Surrogate-model predictions

We ran surrogate r²SCAN+rVV10 on NiAl(110) on SrVO3(110) (cubic perovskite structure) (remark: this method has passed no lab check, and failed one on pairs that react) and found that its interfacial work of separation is 1.05 J m-2.
We ran surrogate r²SCAN+rVV10 on tetragonal AuI(001) covered by CsCl-type NdCd(100) (remark: this method failed a lab check: work of separation) and found that its interfacial work of separation is 1.48 J m-2.
We ran surrogate r²SCAN+rVV10 on tetragonal K₂PdCl₄(001) covered by monoclinic HfZrO₄(001) [ferroelectric hafnia (100)] and found that its interfacial work of separation is 0.24 J m-2.
We ran surrogate r²SCAN+rVV10 on anti-ThCr2Si2-type La₂BiO₂(101) covered by orthorhombic YSi(010) and found that its interfacial work of separation is 1.66 J m-2.
We ran surrogate r²SCAN+rVV10 on tetragonal MnIr(101) covered by orthorhombic ScSi(001) and found that its interfacial work of separation is 3.32 J m-2.
We ran surrogate r²SCAN+rVV10 on I4/m Ti5Se4(110) on P-3m1 MgBe2N2(10-11) (remark: this method failed a lab check: work of separation) and found that its interfacial work of separation is 0.49 J m-2.
We ran surrogate r²SCAN+rVV10 on β′-TaRu(110) covered by cubic RhSi(100) and found that its interfacial work of separation is 4.17 J m-2.
When I4/mmm TiGa3(001) on Fm-3m ErAs(100) is calculated with surrogate r²SCAN+rVV10, the interfacial work of separation is 1.56 J m-2.
We ran surrogate r²SCAN+rVV10 on cubic ScPt₃(100) covered by orthorhombic Nb₂B₃(010) and found that its interfacial work of separation is 4.78 J m-2.
When tetragonal Hf₃Te₂(001) covered by cubic ScAl₃(100) is calculated with surrogate r²SCAN+rVV10, the interfacial work of separation is 0.72 J m-2.
We ran surrogate r²SCAN+rVV10 on R-3m NaHoS2(10-14) on P42/nmc HfO2(001) and found that its interfacial work of separation is 0.74 J m-2.
We ran surrogate r²SCAN+rVV10 on cubic SrN₂O₆(110) covered by cubic La₂Hf₂O₇(110) and found that its interfacial work of separation is 0.85 J m-2.